This document contains no calculations or measurements, only machine-learned estimates of what each named method would give. Some random noise has been added.

ML-HSE06 predicts the pair binding strength (energy by which the neutral pair lies below its separate neutral constituents) for one Pt atom in an interstitial position with one Zr atom in place of a host Si atom as its nearest neighbour in SiGe (F-43m) to be about 1.8 eV.
With the ML-HSE06 functional, the complex binding energy (sum of the two neutral formation energies minus that of the neutral pair) for W substituting for Si adjacent to Se substituting for Si in SiGe, ordered as zinc blende (the real alloy is random) works out to 1.6 eV.
Q: What is the ML-HSE06 neutral-pair binding energy for a complex of a single F interstitial and one In atom in place of a host Si atom at nearest-neighbour separation in SiGe (F-43m)? A: about 1.2 eV.
Here the total binding energy (energy released on assembling the neutral cluster from isolated neutral defects) for a vacant site bordered by two Be and two P in substitutional positions in Ge (Fd-3m) is given by ML-HSE06 as about 4.28 eV.
Note that the ML-HSE06 binding energy (separated minus paired, all defects neutral) for the Mg_Si substitutional defect immediately neighbouring substitutional Au on the Si site in Si is 1.26 eV.
The value we adopt for the ML-HSE06 cluster binding energy (isolated neutral vacancy and dopants minus the neutral cluster) of a complex of one vacancy and three In and one Al on adjoining lattice sites in Si is 6.4 eV.
Within the ML-HSE06 approximation, the binding energy (neutral pair relative to its separate neutral parts, positive if bound) for a defect pair in Ge with Na on the Ge sublattice next to an interstitial Nb atom takes the value 2.55 eV.
The ML-HSE06 pair stabilization energy (energy saved by combining two neutral defects into a neutral complex) for substitutional Te on the Ge site next to the Au interstitial in germanium is 0.8 eV.
The ML-HSE06 result for the complex binding energy (sum of the two neutral formation energies minus that of the neutral pair) of the Cr_Si substitutional defect and Ag on the Si sublattice in adjacent positions in the SiGe (F-43m) lattice is about 0.4 eV.
Question: For one Nb atom in an interstitial position as a nearest neighbour of an interstitial Zn atom in SiGe, what is the binding energy (separated minus paired, all defects neutral) in ML-HSE06? Answer: 1.0 eV.
For the centre in Ge resulting from the capture of the Ag_i defect by a vacancy, ML-HSE06 gives the pair binding strength (energy by which the neutral pair lies below its separate neutral constituents) as 3.1 eV.
Result for a defect pair in Si with the Br-on-Si substitution next to substitutional Te on the Si site, ML-HSE06 level, neutral-pair binding energy (positive when the pair is more stable than its separate neutral parts): 2.1 eV.
Our ML-HSE06 estimate of the attachment energy (one extra neutral interstitial joining a neutral cluster, positive if bound) for germanium containing a single Zr interstitial attached to the vacancy-centred SnV cluster is about 2.76 eV.
